PbSnO3/LaScO3 heterojunction on K0.5Ag0.5TaO3(001) by an ML model of a dielectric-dependent hybrid+SOC (remark: this method failed a lab check) → valence band offset of PbSnO3 with respect to LaScO3 0.47 eV
LaxBi1−xScO3 (x = 0.5)/SrSnO3 heterojunction on PbTiO3(001) by an ML model of a dielectric-dependent hybrid+SOC (remark: this method failed a lab check) → valence band offset of La0.5Bi0.5ScO3 with respect to SrSnO3 1.65 eV
BaTi0.5Ge0.5O3/AgNbO3 on Sr0.5Pb0.5SnO3(001) by an ML model of a dielectric-dependent hybrid+SOC (remark: this method failed a lab check) → valence band offset of BaTi0.5Ge0.5O3 with respect to AgNbO3 -0.60 eV
SrGeO3/NaSbO3 heterojunction on KTaO3(001) by an ML model of a dielectric-dependent hybrid+SOC (remark: this method failed a lab check) → valence band offset of SrGeO3 with respect to NaSbO3 0.83 eV
β-Al0.5In0.25Ga1.25O3/β-Al1.25In0.5Ga0.25O3 on β-Al1.25Ga0.75O3(−201) by an ML model of a dielectric-dependent hybrid+SOC (remark: this method failed a lab check) → valence band offset of β-Al0.5In0.25Ga1.25O3 with respect to β-Al1.25In0.5Ga0.25O3 0.03 eV
BaxCa1−xHfO3 (x = 0.5)/PbSnO3 heterojunction on PbHfO3(001) by an ML model of a dielectric-dependent hybrid+SOC (remark: this method failed a lab check) → valence band offset of Ba0.5Ca0.5HfO3 with respect to PbSnO3 -0.93 eV
BaHf0.75Ti0.25O3/BaSnO3 on KNbO3(001) by an ML model of a dielectric-dependent hybrid+SOC (remark: this method failed a lab check) → valence band offset of BaHf0.75Ti0.25O3 with respect to BaSnO3 0.35 eV
Ba0.5Sr0.5Zr0.5Ti0.5O3/NaNbO3 on SrHfO3(001) by an ML model of a dielectric-dependent hybrid+SOC (remark: this method failed a lab check) → valence band offset of Ba0.5Sr0.5Zr0.5Ti0.5O3 with respect to NaNbO3 -0.35 eV
KTaO3/K0.5Ag0.5Nb0.75Sb0.25O3 heterojunction on Ba0.5Pb0.5TiO3(001) by an ML model of a dielectric-dependent hybrid+SOC (remark: this method failed a lab check) → valence band offset of KTaO3 with respect to K0.5Ag0.5Nb0.75Sb0.25O3 -0.29 eV
SrHfO3/SrSnO3 heterojunction on KTaO3(001) by an ML model of a dielectric-dependent hybrid+SOC (remark: this method failed a lab check) → valence band offset of SrHfO3 with respect to SrSnO3 0.25 eV
PbSnO3/Ca0.5Pb0.5HfO3 on Ba0.5Pb0.5Hf0.75Sn0.25O3(001) by an ML model of a dielectric-dependent hybrid+SOC (remark: this method failed a lab check) → valence band offset of PbSnO3 with respect to Ca0.5Pb0.5HfO3 -0.41 eV
β-(AlxGa1−x)2O3 (x = 0.375)/β-(AlxGa1−x)2O3 (x = 0.75) heterojunction on β-Al0.25Ga1.75O3(010) by an ML model of a dielectric-dependent hybrid+SOC (remark: this method failed a lab check) → valence band offset of β-Al0.75Ga1.25O3 with respect to β-Al1.5Ga0.5O3 0.15 eV
SrxPb1−xZrO3 (x = 0.5)/BaSnO3 heterojunction on GdScO3(001) by an ML model of a dielectric-dependent hybrid+SOC (remark: this method failed a lab check) → valence band offset of Sr0.5Pb0.5ZrO3 with respect to BaSnO3 1.66 eV
CaSnO3/BaxSr1−xHfO3 (x = 0.5) heterojunction on LaScO3(001) by an ML model of a dielectric-dependent hybrid+SOC (remark: this method failed a lab check) → valence band offset of CaSnO3 with respect to Ba0.5Sr0.5HfO3 -0.22 eV
β-(InxGa1−x)2O3 (x = 0.25)/β-(AlxGa1−x)2O3 (x = 0.375) heterojunction on β-Ga2O3(010) by an ML model of a dielectric-dependent hybrid+SOC (remark: this method failed a lab check) → valence band offset of β-In0.5Ga1.5O3 with respect to β-Al0.75Ga1.25O3 0.01 eV
BiLuO3/PbSnO3 heterojunction on PbSnO3(001) by an ML model of a dielectric-dependent hybrid+SOC (remark: this method failed a lab check) → valence band offset of BiLuO3 with respect to PbSnO3 0.38 eV
β-AlxIn1−xGaO3 (x = 0.5)/β-AlGaO3 heterojunction on β-AlIn0.5Ga0.5O3(−201) by an ML model of a dielectric-dependent hybrid+SOC (remark: this method failed a lab check) → valence band offset of β-Al0.5In0.5GaO3 with respect to β-AlGaO3 0.48 eV
β-AlxIn1−xGaO3 (x = 0.75)/β-Sc2O3 heterojunction on β-Ga2O3(001) by an ML model of a dielectric-dependent hybrid+SOC (remark: this method failed a lab check) → valence band offset of β-Al0.75In0.25GaO3 with respect to β-Sc2O3 -0.02 eV
PbSnO3/KxAg1−xSbO3 (x = 0.5) heterojunction on BaZrO3(001) by an ML model of a dielectric-dependent hybrid+SOC (remark: this method failed a lab check) → valence band offset of PbSnO3 with respect to K0.5Ag0.5SbO3 0.02 eV
CaHfO3/Ba0.5Sr0.5Zr0.75Sn0.25O3 heterojunction on SrZr0.75Hf0.25O3(001) by an ML model of a dielectric-dependent hybrid+SOC (remark: this method failed a lab check) → valence band offset of CaHfO3 with respect to Ba0.5Sr0.5Zr0.75Sn0.25O3 0.14 eV
BaSnO3/CaxPb1−xZrO3 (x = 0.5) heterojunction on SrHf0.25Sn0.75O3(001) by an ML model of a dielectric-dependent hybrid+SOC (remark: this method failed a lab check) → valence band offset of BaSnO3 with respect to Ca0.5Pb0.5ZrO3 -1.66 eV
NaxAg1−xNbO3 (x = 0.5)/PbTiO3 heterojunction on SrTiO3(001) by an ML model of a dielectric-dependent hybrid+SOC (remark: this method failed a lab check) → valence band offset of Na0.5Ag0.5NbO3 with respect to PbTiO3 -0.41 eV
LaScO3/KTaO3 heterojunction on SrTiO3(001) by an ML model of a dielectric-dependent hybrid+SOC (remark: this method failed a lab check) → valence band offset of LaScO3 with respect to KTaO3 0.28 eV
AgTaO3/K0.5Ag0.5NbO3 on CaHfO3(001) by an ML model of a dielectric-dependent hybrid+SOC (remark: this method failed a lab check) → valence band offset of AgTaO3 with respect to K0.5Ag0.5NbO3 0.16 eV
β-Al0.25In0.25Ga1.5O3/β-(AlxGa1−x)2O3 (x = 0.75) heterojunction on β-Ga2O3(010) by an ML model of a dielectric-dependent hybrid+SOC (remark: this method failed a lab check) → valence band offset of β-Al0.25In0.25Ga1.5O3 with respect to β-Al1.5Ga0.5O3 0.14 eV
β-(AlxGa1−x)2O3 (x = 0.75)/β-AlInxGa1−xO3 (x = 0.25) heterojunction on β-Al0.5Ga1.5O3(−201) by an ML model of a dielectric-dependent hybrid+SOC (remark: this method failed a lab check) → valence band offset of β-Al1.5Ga0.5O3 with respect to β-AlIn0.25Ga0.75O3 -0.37 eV
AgTaxNb1−xO3 (x = 0.25)/SrZrO3 heterojunction on BaTiO3(001) by an ML model of a dielectric-dependent hybrid+SOC (remark: this method failed a lab check) → valence band offset of AgTa0.25Nb0.75O3 with respect to SrZrO3 1.20 eV
β-In0.25Ga1.75O3/β-Al0.75Ga1.25O3 on β-Al1.5Ga0.5O3(−201) by an ML model of a dielectric-dependent hybrid+SOC (remark: this method failed a lab check) → valence band offset of β-In0.25Ga1.75O3 with respect to β-Al0.75Ga1.25O3 0.32 eV
CaxPb1−xSnO3 (x = 0.5)/KTaxSb1−xO3 (x = 0.5) heterojunction on SrTiO3(001) by an ML model of a dielectric-dependent hybrid+SOC (remark: this method failed a lab check) → valence band offset of Ca0.5Pb0.5SnO3 with respect to KTa0.5Sb0.5O3 1.36 eV
SrHfO3/CaxPb1−xSnO3 (x = 0.5) heterojunction on Sr0.5Pb0.5Hf0.25Ti0.75O3(001) by an ML model of a dielectric-dependent hybrid+SOC (remark: this method failed a lab check) → valence band offset of SrHfO3 with respect to Ca0.5Pb0.5SnO3 -1.20 eV
β-Al1.25In0.25Ga0.5O3/β-(AlxGa1−x)2O3 (x = 0.75) heterojunction on β-In0.5Ga1.5O3(001) by an ML model of a dielectric-dependent hybrid+SOC (remark: this method failed a lab check) → valence band offset of β-Al1.25In0.25Ga0.5O3 with respect to β-Al1.5Ga0.5O3 0.07 eV
NaSbO3/CaSnO3 on LSAT(001) by an ML model of a dielectric-dependent hybrid+SOC (remark: this method failed a lab check) → valence band offset of NaSbO3 with respect to CaSnO3 -0.16 eV